# Machine-learning estimates for materials that may not exist (not simulated directly)

Within ML-RPBE, a (0001) slab of zirconium tantalum sulfide ZrTa4S8 (No. 194) is found to have an E_ads(O) from RPBE of -1.33 eV. A (0001) slab of Ni-Rh compound Ni2Rh3 (No. 166) was studied in ML-DFT-r2SCAN, where its S adsorption energy (r2SCAN) equals -2.00 eV.